{"formula": "cubic intermetallic AcPt4Hg(110) surface", "sg": "F-43m", "xc": "ML-RPBE", "RPBE adsorption energy of N [eV]": 0.73}
{"formula": "rhombohedral intermetallic Mg3Co8(10-10) surface", "sg": "R-3", "xc": "ML-RPBE", "RPBE adsorption energy of O [eV]": -1.18}
{"formula": "BaPtCuGa", "sg": "R3m", "case": "(02-21) surface", "xc": "ML-RPBE", "RPBE adsorption energy of S [eV]": -1.96}
{"formula": "cubic intermetallic PdAl(110) surface", "sg": "Pm-3m", "xc": "ML-RPBE", "RPBE adsorption energy of C [eV]": 3.58}
{"formula": "tetragonal tungsten germanide (W5Ge3)", "sg": "I4/mcm", "case": "(211) facet", "xc": "ML-DFT-r2SCAN", "E_ads of OH (r2SCAN) [eV]": -1.38}
{"formula": "monoclinic Pd8P2Te(011) surface", "sg": "C2/m", "xc": "an ML model of the study of adsorption in HSE06+D4 (starting from r2SCAN's structures)", "ΔE_N* (HSE06+D4) [eV]": 1.27}
{"formula": "rhombohedral MoCu3O3F3(10-11) surface", "sg": "R3", "xc": "ML-RPBE", "RPBE adsorption energy of N [eV]": 1.96}
{"formula": "trigonal intermetallic V12Ag57Ir3Ga(11-21) surface", "sg": "P31m", "xc": "ML-DFT-r2SCAN", "E_ads of H2O (r2SCAN) [eV]": -0.72}
{"formula": "orthorhombic intermetallic ScHf2Nb3(100) surface", "sg": "Imm2", "xc": "ML-RPBE", "energy of adsorption of OH (GGA-RPBE) [eV]": -2.15}
{"formula": "monoclinic copper cobalt selenide (Cu2CoSe4)", "sg": "C2/m", "case": "(10-1) facet", "xc": "ML-DFT-r2SCAN", "E_ads of OOH (r2SCAN) [eV]": 4.27}
{"formula": "orthorhombic strontium lanthanum gold germanide (SrLaAu2Ge2)", "sg": "Imm2", "case": "(010) facet", "xc": "ML-RPBE", "RPBE adsorption energy of C [eV]": 3.26}
{"formula": "LaCoHf2N4", "sg": "C2/m", "case": "(001) surface", "xc": "ML-BEEF-vdW, on RPBE's structures", "ΔE_ads of H* (DFT, BEEF-vdW) [eV]": -0.48}
{"formula": "orthorhombic B3As2P(001) surface", "sg": "Imm2", "xc": "an ML model of the study of adsorption in HSE06+D4 (starting from r2SCAN's structures)", "ΔE_H* (HSE06+D4) [eV]": -0.66}
{"formula": "tetragonal intermetallic Y3Zn2(111) surface", "sg": "P4/mbm", "xc": "ML-RPBE", "RPBE adsorption energy of H [eV]": -0.92}
{"formula": "trigonal barium yttrium oxide (Ba5Y2O6)", "sg": "P-31m", "case": "(0001) facet", "xc": "ML-DFT-r2SCAN", "E_ads of OH (r2SCAN) [eV]": -2.28}
{"formula": "cubic strontium calcium sulfide (SrCaS2)", "sg": "Fd-3m", "case": "(110) facet", "xc": "an ML model of the study of adsorption in HSE06 (starting from r2SCAN's structures)", "O adsorption energy (HSE06) [eV]": 1.50}